{"compound": "interface between Tc3Ni and a-Al2O3, with 7 interfacial O atoms per nm²", "method": "ML-r2SCAN", "remark": "a learned potential made the glass", "unrelaxed work of separation [J m⁻²]": 1.88}
{"compound": "P4/nmm PrOI(001) on Pnma AlO2H(100), fit 2", "method": "ML-r²SCAN+rVV10 with HSE06 band edges", "remark": "4f levels left out", "valence band offset Ev(PrOI) − Ev(AlO2H) [eV]": 1.00}
{"compound": "a-B2O3–HfO2 (78.6 mol% B2O3, 21.4 mol% HfO2)", "method": "ML-r²SCAN+rVV10", "remark": "a learned potential made the glass", "Young modulus [GPa]": 42.7}
{"compound": "Pt3Zn/6H-SiC (000-1) interface", "method": "ML-r²SCAN with HSE06 band edges", "remark": "this method failed a lab check", "Schottky barrier height for electrons [eV]": 0.86}
{"compound": "amorphous SiO2–HfO2 dielectric stack incorporating a layer of Ge–Y–O with cation fractions of 50% Ge and 50% Y", "method": "ML-r2SCAN", "remark": "a learned potential made the glass; this method failed a lab check; the HfO2 is largely crystalline", "threshold-voltage change (ΔVTH) [V]": -0.190}
{"compound": "Pd8Bi2S", "space_group": "Immm", "method": "ML-r2SCAN", "bulk modulus [GPa]": 132}
{"compound": "AgNi on amorphous ZrO2", "method": "ML-r2SCAN", "remark": "a learned potential made the glass; this method failed a lab check", "gate electrode EWF [eV]": 4.08}
{"compound": "a-SiO2–Na2O–K2O–GeO2 (72.2 mol% SiO2, 9.5 mol% Na2O, 8.9 mol% K2O, 9.5 mol% GeO2)", "method": "ML-r²SCAN+rVV10", "remark": "a learned potential made the glass", "ΔEf [eV atom⁻¹]": -2.72}
{"compound": "Al8Pt3Tm3(010)", "space_group": "No. 71", "method": "ML-r2SCAN", "workfunction [eV]": 4.03}
{"compound": "Ga4TaZn2(101)", "space_group": "No. 139", "method": "ML-r2SCAN", "E_ads(O) from r2SCAN [eV]": -0.79}
{"compound": "Be10Mg2O15Zn3", "space_group": "No. 2", "method": "ML-r2SCAN", "hole effective mass mh* [m0]": 2.70}
{"compound": "O3RbW(310)", "space_group": "No. 204", "method": "ML-r2SCAN", "specific surface energy [J m⁻²]": 0.75}